A fitted model's guesses for possibly hypothetical materials (not first-principles results).

PdCu on O-terminated diamond(111) | ML-r2SCAN with HSE06 band edges (remark: this method failed a lab check) | Schottky barrier height for electrons 3.8 eV